Surrogate-model predictions

The Na_Ge substitutional defect as a nearest neighbour of the Na interstitial in rutile GeO2 was studied in ML-HSE06, where its association energy for Na_Ge(-3) + Na_i(+1) → Na_Ge–Na_i(-2) equals 1.74 eV.

La migration by the interstitial mechanism in Y3Al5O12 (Ia-3d) (garnet, charge +3) was studied in ML-HSE06, where its rate-limiting migration barrier equals 1.75 eV.

Within estimated HSE06, La on Zn's site next to Sr on Zn's site in zincite (ZnO) is found to have a binding energy (positive if they attract) (La_Zn(+1) + Sr_Zn(0) → La_Zn–Sr_Zn(+1)) of -0.01 eV.

Sr on In's site next to a vacancy of In in In0.5Ga0.5As, with In and Ga in alternate (001) planes (the real alloy is mostly random) was studied in ML-HSE06, where its binding energy with the Fermi level at the valence band's top equals 0.89 eV.

Within estimated r2SCAN, interstitial phosphorus diffusion in Cu2O (Pn-3m) (cuprite, charge +5) is found to have a migration barrier of 1.56 eV.

Pd on C's site next to interstitial F in 4H-SiC (P63mc) was studied in ML-HSE06, where its pair binding energy at total charge -2 equals 0.35 eV.

The K_In-Cr_i complex in zinc-blende InP (F-43m) was studied in ML-HSE06, where its energy released by the reaction K_In(-2) + Cr_i(+1) → K_In–Cr_i(-1) equals 0.95 eV.

Within ML-HSE06, an extra, interstitial copper atom paired with an extra, interstitial sodium atom in diamond cubic Si (remark: shallow levels aren't counted) is found to have a transition level for +1/0 relative to the VBM of 0.95 eV.

Within ML-estimated HSE06, Li on Si's site next to N on O's site in α-quartz SiO2 is found to have a binding energy of the +2 complex of 4.34 eV.

Within ML-HSE06, As on Ge's site next to Te on Ge's site in α-Ge is found to have an equilibrium binding energy at the conduction band's bottom of 0.29 eV.

Lanthanum on the zirconium site beside barium at a zirconium site in monoclinic ZrO2 (P21/c) was studied in ML-estimated HSE06 (remark: shallow levels aren't counted), where its ε(+1/0) above the valence band maximum equals 0.5 eV.

Within ML-estimated HSE06, a complex of a Be atom at an interstitial site and interstitial Co in sinoite (Si2N2O) is found to have a E_B (neutral) of 0.86 eV.

Within ML-HSE06, a complex of a Lu atom occupying a Ga site and a H_i interstitial in β-Ga2O3 (C2/m) is found to have a binding energy (positive if they attract) (Fermi level at mid-gap) of 0.1 eV.

Within ML-predicted r2SCAN, the interstitial Cu atom with charge +2 in Sc2O3 (bixbyite) is found to have a migration barrier of 1.36 eV.

Within ML-estimated HSE06, Cu at an interstitial site and substitutional Ge on the Al site on neighbouring sites in rhombohedral LaAlO3 (remark: shallow levels aren't counted) is found to have a transition level above valence band (0/-1) of 5.05 eV.

Beryllium replacing a boron atom paired with copper in place of one boron atom in hexagonal BN was studied in ML-estimated HSE06 (remark: shallow levels aren't counted), where its -2/-3 thermodynamic level (from VBM) equals 4.31 eV.

Within ML-HSE06, the Y-on-Be substitution paired with Mg at a site normally held by Be at nearest-neighbour distance in α-BeO is found to have an equilibrium binding energy at the valence band's top of -0.13 eV.

Within estimated r2SCAN, vacancy-mediated Ta_Si (V_Si partner) in CoSi2 (fluorite-type) is found to have a migration barrier of 2.09 eV.

Within estimated r2SCAN, Br migration by the interstitial mechanism in YOF (R-3m) (rhombohedral, charge +1) is found to have a migration enthalpy of 1.23 eV.

A complex of the Hf_O substitutional defect and one Li atom in an interstitial position at nearest-neighbour separation in monoclinic HfO2 (P21/c) was studied in surrogate HSE06, where its binding energy of the +1 complex equals 0.49 eV.

Within ML-estimated HSE06, an empty In lattice site directly beside Sc at a site normally held by Ga in InGaZnO4 (P2/m) (an ordered alloy) is found to have a complex binding energy, Sc_Ga(0) + v_In(-2) → Sc_Ga–v_In(-2) of 0.08 eV.

N substituting for O with the Zn_Ce substitutional defect as its nearest neighbour in ceria (CeO2) (Fm-3m) was studied in ML-estimated HSE06 (remark: shallow levels aren't counted), where its +5/+3 thermodynamic level (from VBM) equals 0.84 eV.

Within ML-HSE06, the nearest-neighbour pair of a vacant Te site and a single F atom replacing Te in zinc-blende CdTe is found to have a binding energy (positive if they attract) (F_Te(+1) + v_Te(0) → F_Te–v_Te(+1)) of 0.51 eV.

Within surrogate HSE06, the interstitial Sc atom, q = +3 in MgO (Fm-3m) (rock-salt) is found to have a migration barrier of 2.28 eV.